Estimated by a model fitted to DFT

- hexagonal Re (0001)/orthorhombic ScAlN₂ (110) [wurtzite (10-10)] junction: ML-estimated r2SCAN+rVV10 (remark: this method failed a lab check: work of separation) work of separation 2.55 J/m2
- hexagonal Nb₂AlC (0001)/cubic Ir (110) junction: ML-estimated r2SCAN+rVV10 work of separation 6.62 J/m2
- cubic VN (100)/orthorhombic Ta₅B₆ (010) junction: ML-estimated r2SCAN+rVV10 work of separation 2.49 J/m2
- Fm-3m Co(111) on Pnma LaLuO3(001): ML-estimated r2SCAN+rVV10 (remark: this method failed a lab check: work of separation) work of separation 1.55 J/m2
- Sc(0001) on BaO-ended BaTiO3(001) (cubic perovskite structure): ML-estimated r2SCAN+rVV10 (remark: this method failed a lab check: a work of adhesion's change between two substrates) work of separation 1.35 J/m2
- cubic Li₂Te (111)/α-GaGeTe (0001) junction: ML-estimated r2SCAN+rVV10 work of separation 0.22 J/m2
- Cu3Au-type VIr₃ (110)/monoclinic Al₂O₃ (100) junction: ML-estimated r2SCAN+rVV10 (remark: this method failed a lab check: work of separation) work of separation 1.3 J/m2
- body-centered cubic Na (111)/D019 Ti₃Al (0001) junction: ML-estimated r2SCAN+rVV10 work of separation 1.28 J/m2